Surrogate-model predictions for known or invented materials (not first-principles results).

Calculations on a missing O atom in In$_3$TmO$_6$ [No. 206] (optimal growth conditions for forming the defect) with ML-r2SCAN with HSE06 band edges (remark: further charges may be stable) yield a formation energy ΔE$_f$ with the Fermi level at the center of the bandgap of -0.5 eV.
With ML-r2SCAN with HSE06's shift, we obtain for melt-quenched amorphous silicon aluminum calcium oxynitride (Si$_{0.67}$Al$_{0.23}$Ca$_{0.1}$O$_{0.581}$N$_{0.803}$) (remark: a learned potential made the glass; this method failed a lab check) an estimated Tauc gap of 5.0 eV.